Approximate values from a learned model for materials that may not exist (not first-principles results)

Hf31.8Al2.8O60.9N4.6 glass; ML-r2SCAN+rVV10 (remark: a learned potential made the glass); Young's modulus 156 GPa
glassy molybdenum-silicon-phosphorus (83 at.% Mo, 13 at.% Si and 4 at.% P); ML-r2SCAN (remark: a learned potential made the glass; the modulus is about 15% above a fully relaxed glass's); Young's modulus 191 GPa
Al16.9Zr15.3B10.2O30.5N27.1 glass; ML-r2SCAN+rVV10 (remark: a learned potential made the glass); Young's modulus 144 GPa
Sn21.6La9.9Ga2.1Hf1.8O64.7 glass; ML-r2SCAN+rVV10 (remark: a learned potential made the glass); Young's modulus 108 GPa